We used a machine-learned model to estimate what the named method would give for every value below; these are not calculations or measurements. Some random noise has been added.

In ML-predicted r2SCAN+rVV10, the work of adhesion (energy per area to part the interface into relaxed surfaces, leaving the impurity where the energy is lower) associated with Ta(110) deposited over a sheet density of 1.4e15 nitrogen atoms per cm² on rock salt-type TiN(110) (remark: this method has passed no lab check, and failed one on pairs that react) is 1.22 J/m^2.
When Al(111) deposited over 12.3 carbon atoms per square nanometre on calcium hexaboride-type LaB6(111) (remark: this method has passed no lab check, and failed one on pairs that react) is treated with ML-predicted r2SCAN+rVV10, the film-substrate work of separation (including relaxation, with the impurity remaining on the surface where it is more stable) is 1.1 J/m^2.
At the ML-predicted r2SCAN+rVV10 level, the relaxed film-substrate work of separation for a film of Sb(0001) on matlockite-type LaOBr(001) with magnesium impurities at 1.0e15 cm⁻² at the interface (remark: this method failed a lab check: a work of adhesion's change between two substrates) is 0.4 J/m^2.
In ML-predicted r2SCAN+rVV10, the relaxed interfacial work of separation associated with V(110) deposited over boron at 4.4 atoms per nm² on fluorite-type PbF2(111) (remark: this method failed a lab check: a work of adhesion's change between two substrates) is about 1.8 J/m^2.
In ML-predicted DFT (r2SCAN), the interfacial work of separation associated with Cd(0001) on rock salt-type HfC(001) with 4.7 atoms of oxygen per square nanometre trapped beneath the film (remark: not checked against measurements) is 0.9 J/m^2.
Question: For the Cu(111)/B-terminated CuAl2-type Mo2B(001) interface with an amount of manganese equivalent to 0.48 ML (remark: this method has passed no lab check, and failed one on pairs that react), what is the relaxed work of adhesion in ML-predicted r2SCAN+rVV10? Answer: about 4.0 J/m^2.
Going by ML-predicted DFT (r2SCAN), the separation energy per unit area (after relaxation, impurity kept on the side that minimizes the energy) for a layer of Mo(110) on a substrate of Fe2P-type Pd2Si(10-11) with 9.4 sulfur atoms per square nanometre sandwiched between them (remark: not checked against measurements) should be 0.7 J/m^2.
If you need the work of adhesion (energy per area to part the interface into relaxed surfaces, leaving the impurity where the energy is lower) for the Cr(110)/Ta-terminated TaN(0001) (tungsten carbide type) interface after the addition of 0.62 ML of carbon (remark: not checked against measurements), ML-predicted DFT (r2SCAN) gives 6.8 J/m^2.
Method: ML-predicted r2SCAN+rVV10; property: relaxed separation work (lower of the values for leaving the impurity on the film or on the substrate); structure: the Ru(0001)/X1 oxyorthosilicate-type La2SiO5(-101) interface after the addition of 6.9e14 atoms/cm² of aluminum (remark: this method failed a lab check: a work of adhesion's change between two substrates); value: about 1.51 J/m^2.
With the ML-predicted r2SCAN+rVV10 functional, the relaxed work of separation (impurity left on the energetically preferred surface) for a film of Ag(001) on molybdenum disilicide-type MoSi2(001) with oxygen at 0.82 monolayer coverage at the interface (remark: this method has passed no lab check, and failed one on pairs that react) works out to about 0.9 J/m^2.
The relaxed interfacial work of separation that ML-predicted r2SCAN+rVV10 assigns to rock salt-type TiN(110) coated with In(101), with fluorine impurities at 8.6e14 cm⁻² at the boundary (remark: this method has passed no lab check, and failed one on pairs that react) is 0.3 J/m^2.
The ML-predicted DFT (r2SCAN) prediction for the relaxed work of separation of Rh(001) on O-terminated delafossite-type PdCoO2(0001) with boron impurities at 2.4e14 cm⁻² where the two meet (remark: not checked against measurements) is 2.1 J/m^2.
Within the ML-predicted DFT (r2SCAN) approximation, the work of separation (relaxed separated slabs minus the joined interface, per unit area, with the impurity on its preferred side) for Ni(111) on rock salt-type ZrN(110) with hydrogen at 7.9 atoms per nm² where the two meet (remark: not checked against measurements) takes the value 2.2 J/m^2.
